Estimates, from a fitted model

ML-estimated isotropic shear modulus [GPa]
Fe5NaO8, 56
Cr0.112Zr0.0266Ti0.8585O0.0018, 39.7
EuAsO3, 44.4
NbKSb4N6, 35.2
CdMn3TbCs3Te7, 11.4
HfO, 132
NbPV, 119
K2SrC2O6, 19.1
NbSb, 70
IrV2S [P6_3/mmc, no. 194], 83
Ca2.91Er1.09Bi3, 26.2
Co0.8Ir0.2, 97
MnSiNi2, 49.0
PMo2, 111
WO2.9F0.1, 68
Cs2CaSb2O7, 34.2